## (0 0 1)-oriented Be4Ge4ScZr3 surface in P4/mmm, no. 123
ML-DFT-PBEsol results
E_surf: 1.6 J m⁻²

## (1 0 0)-oriented Ac2CeNa3S6 surface in C2/m, no. 12, from the bulk band edges
ML-r2SCAN+rVV10 results
VBM depth below vacuum: 3.4 eV